Surrogate-model predictions

At the surrogate HSE06 level, a nearest-neighbor pair of S substituting for O and Mn substituting for Hf in monoclinic HfO2 (remark: shallow levels aren't counted) shows a -2/-3 ionization level above the VBM of 4.97 eV.